At the ML-r2SCAN+U level, ZnTcO$_3$(SeO$_3$)·H$_2$O in P$\bar{1}$ shows an effective hole mass of 10 m₀.
According to ML-r2SCAN, the (100) face of BaPtGaAs$_2$ in I4mm has a workfunction of 3.6 eV.
At the ML-r2SCAN level, a-Mo$_{92}$Pb$_8$ (remark: a learned potential made the glass) shows a formation energy of 0.4 eV atom⁻¹.
According to ML-r2SCAN, ZrTlO$_4$ in P$\bar{1}$ has a direction-averaged phonon thermal conductivity of the isotopically pure crystal at 300 K from the Boltzmann transport equation with r2SCAN of 3 W/m-K.
At the ML-r2SCAN level, amorphous Cu64La36 (remark: a learned potential made the glass) shows a mass density ρ$_m$ of 7.2 g cm⁻³.
According to ML-r2SCAN, non-crystalline 81SiO$_2$·19Y$_2$O$_3$ (remark: a learned potential made the glass) has an estimated electronic band gap taking tail states into account of 4.7 eV.
According to ML-r2SCAN, YTh$_2$B$_2$PtAu$_8$ in C2/m has an E$_{form}$ of -0.6 eV atom⁻¹.
According to ML-r2SCAN, amorphous SiO2/HfO2 with an oxide layer of 75% Sm and 25% Ta (remark: a learned potential made the glass; this method failed a lab check; the HfO2 is largely crystalline) has a ΔV$_T$ of -0.36 V.
At the ML-r2SCAN+rVV10 with HSE06 band edges level, tetragonal MgSiAs$_2$(110) on cubic Ar(100), coincidence cell 3 shows a barrier height for holes going from MgSiAs$_2$ to Ar of 5.7 eV.
At the ML-r2SCAN level, Y$_6$Al$_2$SiS$_{14}$ in P3 shows a r2SCAN high-frequency relative permittivity of 6.4.
According to ML-r2SCAN, the (110) face of NiIn$_2$ in Fm$\bar{3}$m has a ΔE_H* (r2SCAN) of -0.4 eV.
At the ML-r2SCAN+rVV10 with HSE06 band edges level, Fm-3m SrCl2(110) on Fm-3m ZnO(100) shows a barrier height for holes going from SrCl$_2$ to ZnO of -1.3 eV.
At the ML-r2SCAN level, Li$_2$Tl$_2$PaSe$_4$ in C2/m shows an estimated E$_g$ of 0.7 eV.
According to ML-r2SCAN+rVV10, the (100) face of ordered InAs$_{0.5}$P$_{0.5}$ in I$\bar{4}$2d has an ionization potential of 5.2 eV.
According to ML-r2SCAN, non-crystalline Sc$_2$O$_3$ (remark: a learned potential made the glass) has a static k value of 20.
According to ML-r2SCANh, K4Li2BSb3O12 in P-4n2 has a clamped-ion dielectric permittivity ε(∞) of 2.9.